Estimates, from a fitted model

Columns: ML-estimated Debye temperature θ_D [K]; ML-estimated highest optical phonon frequency [cm⁻¹]; ML-estimated thermal conductivity [W/(cm K)]; ML-estimated formation energy [eV/atom]
SrMnAg₃P₁₂ = 347, 481, 0.0187, -0.31
SrAg₀.₉₆Si₃.₀₄ = 394, 366, 0.318, -0.26
Nb₀.₂Mo₀.₈B₂ = 752, 886, 0.468, -0.47
LaSb₁₂Rh₄ (Im3̄) = 262, 218, 0.0325, -0.47
LuRe₀.₀₈P₀.₉₂Pt = 248, 331, 0.087, -1.27
MgBaSn = 219, 208, 0.0157, -0.61
LaFePO₀.₉₆F₀.₀₄ = 362, 512, 0.0370, -2.13
PBi (R3m) = 185, 264, 0.072, -0.03